Estimated by a model fitted to DFT

Compound, Space group, Case, Method, Migration barrier [eV]
HfO2, Pca21, "Fe migration by the vacancy mechanism, polar orthorhombic, on Hf's site, paired with a vacancy of Hf, charge -5", estimated HSE06 hybrid DFT, 2.56